Values estimated by a neural network for real and hypothetical materials

When Ca on Cs's site in CsTmS2 (space group R-3m) is calculated with ML-r2SCAN+rVV10 with HSE06 band edges (remark: further charges may be stable; 4f levels left out), the transition level above valence band (+1/0) is 2.95 eV.

When V_O in MgBa3O4 (space group Cmmm) is calculated with ML-DD-RSH-CAM (remark: further charges may be stable), the transition level above valence band (+1/0) is 4.15 eV.

We ran ML-DFT-HSE06 on F on Se's site in Tl3BSe3 (space group P21/m) (remark: further charges may be stable) and found that its transition level above valence band (+1/0) is 1.19 eV.

When O_i in Ga2Pr6Ca2B8O27 (space group P4/mnc) is calculated with ML-r2SCAN with HSE06 band edges (remark: further charges may be stable; 4f levels left out), the transition level above valence band (+1/0) is 0.77 eV.

We ran ML-r2SCAN with HSE06 band edges on V_F in Ba4BrN2F (space group Ibca) (remark: further charges may be stable) and found that its transition level above valence band (+1/0) is 1.09 eV.

When V_O in Sc7LaO12 (space group C2/c) is calculated with ML-r2SCAN with HSE06 band edges (remark: further charges may be stable), the transition level above valence band (+1/0) is 4.12 eV.

When H_i in K2Te2O7 (space group Imma) is calculated with ML-DD-RSH-CAM (remark: further charges may be stable), the transition level above valence band (+1/0) is 4.09 eV.

When V on Ca's site in BaCa3F8 (space group Pm-3m) is calculated with ML-r2SCAN with HSE06 band edges (remark: further charges may be stable), the transition level above valence band (+1/0) is 5.73 eV.

When S_Te in K2Te3 (space group Cmc21) is calculated with ML-DFT-HSE06 (remark: further charges may be stable), the transition level above valence band (+1/0) is 0.14 eV.

When N_Si in SiS2 (space group P21/c) is calculated with ML-DD-RSH-CAM (remark: further charges may be stable), the transition level above valence band (+1/0) is 1.73 eV.

When V_N in Al3GaN4 (space group P-43m) is calculated with ML-DD-RSH-CAM (remark: further charges may be stable), the transition level above valence band (+1/0) is 4.55 eV.

We ran ML-r2SCAN+rVV10 with HSE06 band edges on In_i in Ag3In3Sc2Ba2Te11 (space group R-3m) (remark: further charges may be stable) and found that its transition level above valence band (+1/0) is 0.72 eV.